Properties predicted by machine learning for known or invented materials (not first-principles results).

We ran ML-r2SCAN+rVV10 on C14H10BeN2O5 [P2/c] and found that its average electron effective mass is 6 m_0.

When LaBO3 [R-3] is calculated with ML-r2SCAN, the average electron effective mass is 5 m_0.

We ran ML-HSE06 with spin-orbit coupling where it matters on ScAl3In2F18 [Pmn21] and found that its average electron effective mass is 0.7 m_0.

We ran ML-r2SCAN on orthorhombic AuZn4Br3F20 [Cmce] and found that its average electron effective mass is 8 m_0.

When Ba2ZnZrS5 [Cmc21] is calculated with ML-r2SCAN+rVV10, the average electron effective mass is 0.6 m_0.

When rhombohedral Na3SeF [R3] is calculated with ML-r2SCAN, the average electron effective mass is 0.3 m_0.

When tetragonal Pb2IBrF2 [P4mm] is calculated with ML-r2SCAN+rVV10, the average electron effective mass is 0.4 m_0.

When Sn8H24Cl2CuN4O8 [P-1] is calculated with ML-r2SCAN+rVV10, the average electron effective mass is 11 m_0.

We ran ML-r2SCAN+rVV10 on cubic EuLi6Cl8 [Fm-3m] and found that its average electron effective mass is 0.6 m_0.

We ran ML-r2SCAN+rVV10 on monoclinic PuAg2In2Se4 [C2/m] and found that its average electron effective mass is 7 m_0.

We ran ML-r2SCAN on rhombohedral LaAgF4 [R-3] and found that its average electron effective mass is 0.7 m_0.

When tetragonal Mn4Sr2O9 [P42/m] is calculated with ML-r2SCAN+U, the average electron effective mass is 4 m_0.

When hexagonal ThTl2I4F2 [P63cm] is calculated with ML-r2SCAN+rVV10, the average electron effective mass is 1.9 m_0.

When monoclinic TiRbCsSe2O [C2/m] is calculated with ML-r2SCAN+rVV10, the average electron effective mass is 5 m_0.

We ran ML-r2SCAN on tetragonal TlBC4N4 [I41/a] and found that its average electron effective mass is 4 m_0.

We ran ML-r2SCAN+rVV10 on C10H11Cl3O3 [P-1] and found that its average electron effective mass is 7 m_0.